A fitted model's guesses for materials that may not exist:

formula	symmetry	system	theory	defect formation energy [eV]
Cs3NaIr6Se2O16	F-43m	neutral O vacancy, O-rich	ML-DFT (r2SCAN)	1.36